1. ZnNbNi2Ga2 (space group R3m): ML-DFT-r2SCAN highest phonon frequency 283 cm-1
2. La8Cr7RhW8O48 (space group P63/m): ML-r2SCAN+U highest phonon frequency 872 cm-1
3. Ba2SrAs6O12 (space group I-4m2): ML-r2SCAN+rVV10 highest phonon frequency 836 cm-1
4. CuRhSnS4 (space group Imma): ML-DFT-r2SCAN highest phonon frequency 382 cm-1
5. Sr2Al4CdCoS10 (space group I4/mcm): ML-DFT-r2SCAN highest phonon frequency 541 cm-1
6. CaZn2Al2N4 (space group Cm): ML-DFT-r2SCAN highest phonon frequency 815 cm-1
7. Ca2MgN2 (space group P21/c): ML-DFT-r2SCAN highest phonon frequency 607 cm-1
8. Sr2Ge3PbSe6 (space group P-1): ML-DFT-r2SCAN highest phonon frequency 250 cm-1
9. potassium hexafluoroantimonate (KSbF6) (space group P4/n): ML-DFT-r2SCAN highest phonon frequency 684 cm-1
10. BaBi3Fe3SnO12 (space group R3): ML-r2SCAN+U highest phonon frequency 698 cm-1
11. SrNi2P2 (space group I4/m): ML-DFT-r2SCAN highest phonon frequency 371 cm-1
12. Sr2AgTaO6 (space group Fm-3m): ML-DFT-r2SCAN highest phonon frequency 830 cm-1
13. RbAlSeS (space group C2/c): ML-r2SCAN+rVV10 highest phonon frequency 504 cm-1
14. yttrium oxysulfate (Y2O2(SO4)) (space group C2/c): ML-DFT-r2SCAN highest phonon frequency 1224 cm-1
15. La2PdPtO6 (space group C2/m): ML-DFT-r2SCAN highest phonon frequency 709 cm-1
16. RbSrIO6 (space group P312): ML-DFT-r2SCAN highest phonon frequency 769 cm-1
17. MgGaAlTe3Se (space group P1): ML-r2SCAN+rVV10 highest phonon frequency 356 cm-1
18. GeTe (space group R3m): ML-r2SCAN+rVV10 highest phonon frequency 181 cm-1
19. Sm2ScAgSe5 (space group P-1): ML-DFT-r2SCAN highest phonon frequency 274 cm-1
20. BaCu2SnSeS3 (space group P1): ML-r2SCAN+rVV10 highest phonon frequency 367 cm-1
21. Cs3Sc3ZrS8 (space group R-3m): ML-r2SCAN+rVV10 highest phonon frequency 365 cm-1
22. Ba3Sr2Fe5F30 (space group I4/mmm): ML-r2SCAN+U highest phonon frequency 690 cm-1
23. Si3AlN (space group Cmcm): ML-DFT-r2SCAN highest phonon frequency 719 cm-1
24. InSnTe3 (space group R-3): ML-r2SCAN+rVV10 highest phonon frequency 200 cm-1
25. niobium pentoxide (Nb2O5) (space group Cmcm): ML-DFT-r2SCAN highest phonon frequency 1012 cm-1
26. PdPt3 (space group P63/mmc): ML-DFT-r2SCAN highest phonon frequency 195 cm-1
27. Ba4F2AsP (space group P2/m): ML-r2SCAN+rVV10 highest phonon frequency 291 cm-1
28. Na3Hf3O8 (space group P21/c): ML-DFT-r2SCAN highest phonon frequency 843 cm-1
29. Ba2La4Cu2Te7Se2 (space group P21/c): ML-r2SCAN+rVV10 highest phonon frequency 198 cm-1
30. SrMgZn2F8 (space group I-4): ML-DFT-r2SCAN highest phonon frequency 547 cm-1
31. Ba2MnBO5 (space group Ima2): ML-r2SCAN+U highest phonon frequency 1252 cm-1
32. ScRu2P2 (space group I4/mmm): ML-DFT-r2SCAN highest phonon frequency 463 cm-1